Surrogate-model predictions

Crystal, Space group, Case, Theory, Remark, (-3/-2) CTL above the VBM [eV]
monoclinic hafnium dioxide, P21/c, B_Hf-Lu_Hf associate, surrogate HSE06 hybrid DFT, shallow levels aren't counted, 5.5